Ba2AuSn3 [Fmmm], (010) surface by ML-r²SCAN+rVV10 → work function 1.74 eV
dicalcium germanide(10-10) slab [P-62m] by ML-DFT (r2SCAN) → work function 2.51 eV
LaNi2Ag(010) slab [Cmcm] by ML-DFT (r2SCAN) → work function 3.59 eV
Y2AuSn(103) slab [Pnna] by ML-DFT (r2SCAN) → work function 3.58 eV
ZrFe3Re3B3(001) slab [Fddd] by ML-r²SCAN+rVV10 → work function 4.47 eV
WNi4Cu [C2/m], (110) surface by ML-DFT (r2SCAN) → work function 4.77 eV
ThVGe2(210) slab [Pnma] by ML-r²SCAN+rVV10 → work function 3.93 eV
TaRe3N(102) slab [Pnma] by ML-DFT (r2SCAN) → work function 4.63 eV
PuNi2Ga(100) slab [Pmma] by ML-r²SCAN+rVV10 → work function 3.74 eV
Cu8Ni4CN3 [P4/mmm], (001) surface by ML-DFT (r2SCAN) → work function 4.81 eV
Hf5Si3N [P63/mcm], (0001) surface by ML-DFT (r2SCAN) → work function 3.32 eV
Tm3Ir2Ca9(100) slab [Immm] by ML-DFT (r2SCAN) → work function 2.78 eV
Hf7Nb2Ge5 [P63/mcm], (0001) surface by ML-DFT (r2SCAN) → work function 3.51 eV
Zr3FeAl3Sn2(11-21) slab [P-62m] by ML-DFT (r2SCAN) → work function 4.19 eV
TiHf3 [Pmmn], (011) surface by ML-DFT (r2SCAN) → work function 3.71 eV
ScNi2In2 [P4/nmm], (104) surface by ML-DFT (r2SCAN) → work function 4.22 eV
Sr2Mg2Pd [C2/c], (100) surface by ML-DFT (r2SCAN) → work function 2.62 eV
Ag2Rh2O7(100) slab [Fd-3m] by ML-DFT (r2SCAN) → work function 6.12 eV
Nb2CBi2(0001) slab [P-3m1] by ML-DFT (r2SCAN) → work function 4.10 eV
LaPdAgSi2 [I-4m2], (001) surface by ML-DFT (r2SCAN) → work function 3.21 eV
Pt3GaBi(11-20) slab [P6_3/m] by ML-DFT (r2SCAN) → work function 4.45 eV
Ti3AlSi5(112) slab [Cmcm] by ML-DFT (r2SCAN) → work function 4.32 eV
HfWO4(100) slab [I-4m2] by ML-DFT (r2SCAN) → work function 3.61 eV
Y4DyS2(010) slab [Cmcm] by ML-r²SCAN+rVV10 → work function 3.17 eV
LuIr7(110) slab [Fm-3m] by ML-DFT (r2SCAN) → work function 4.49 eV
Y2ThPd(114) slab [Pnma] by ML-DFT (r2SCAN) → work function 3.31 eV
LaV2AsN(112) slab [Cmcm] by ML-DFT (r2SCAN) → work function 3.24 eV
NPt(101) slab [Pnma] by ML-DFT (r2SCAN) → work function 5.42 eV
Au8In2Ge [Immm], (105) surface by ML-r²SCAN+rVV10 → work function 4.78 eV
MnCoB(112) slab [P4/mbm] by ML-DFT (r2SCAN) → work function 4.24 eV
LuLaAs2(001) slab [I4_1/amd] by ML-DFT (r2SCAN) → work function 3.86 eV
RuRh3 [P63/mmc], (10-10) surface by ML-DFT (r2SCAN) → work function 4.97 eV